Estimates, from a fitted model

For each compound: ML-estimated volume per atom [Å³]; ML-estimated formation enthalpy [eV/atom]; ML-estimated bulk modulus [GPa]
sodium rhodium oxide NaRh3O6, 10.79 -1.1 160
strontium neodymium cobalt oxide Sr2Nd2Co4O11, 11.45 -2.4 140
CaSi2As2, 22.1 -0.56 64
TiLaCaAsO6, 13.16 -3.0 100
Sb2PbS4, 24.7 -0.35 29
rhombohedral NdLiSiO4 [No. 148], 11.50 -3.3 120
Nd21Rb6ClO34, 17.10 -3.4 100
TaNiNa3CO7, 11.50 -2.2 80
KNI3, 35.2 -0.39 12
cesium platinum bromide CsPt2Br5, 31.0 -0.8 15
Fe6IrI6, 26.1 -0.28 24
Ag6Zr3PrK7Te14, 31.8 -0.9 24
ZnRbAs3F18, 14.41 -2.4 16
copper dysprosium phosphide CuDy2P, 21.0 -1.0 90
Na5As2P3O15, 12.59 -2.3 48
Ba2O7Ru2, 14.24 -2.0 90
strontium tantalum vanadium oxide Sr4TaVO8, 13.80 -3.2 130
gallium molybdenum oxide GaMoO4, 11.10 -2.1 180
TaCuTe2, 23.3 -0.37 51
AsH5, 12.83 0.14 5.0
NiAsCuO4, 11.27 -1.3 100
Tm4P6H3C3O18, 13.41 -2.5 53
ZnHgC4(ON)4 [I-4], 14.99 -0.43 19
rubidium zinc aluminum fluoride RbZnAl2F9, 12.50 -3.5 69